Surrogate-model predictions

- Ni<sub>3</sub>P(110) [I-4] on a NiGe(101) [Pnma] substrate: surrogate r²SCAN+rVV10 work of separation per unit area 3.3 J/m^2
- La(111) coating on MoSi<sub>2</sub>(001): surrogate r²SCAN+rVV10 (remark: this method has passed no lab check, and failed one on pairs that react) interface separation energy 3.3 J/m^2
- NbN(100) [Fm-3m] on a Ba<sub>3</sub>In<sub>2</sub>O<sub>6</sub>(001) [I4/mmm] substrate: surrogate r²SCAN+rVV10 (remark: this method failed a lab check: work of separation) work of separation per unit area 1.4 J/m^2
- CoSi(111) [P2<sub>1</sub>3] on an YIr<sub>2</sub>(111) [Fd-3m] substrate: surrogate r²SCAN+rVV10 work of separation per unit area 3.6 J/m^2
- P4/nmm ZrSiSe(001) on I4/mmm Y2BiO2(101): surrogate r²SCAN+rVV10 work of separation per unit area 0.8 J/m^2
- NbP(101) [I4<sub>1</sub>md] on a PtTe(0001) [R-3m] substrate: surrogate r²SCAN+rVV10 work of separation per unit area 1.1 J/m^2
- Pd<sub>2</sub>Si(10-10) [P-62m] on a K<sub>2</sub>SnCl<sub>6</sub>(110) [Fm-3m] substrate: surrogate r²SCAN+rVV10 (remark: this method failed a lab check: work of separation) work of separation per unit area 0.4 J/m^2
- BaZnO<sub>2</sub>(01-12) [P3<sub>1</sub>21] on a CuI(100) [F-43m] substrate: surrogate r²SCAN+rVV10 work of separation per unit area 0.9 J/m^2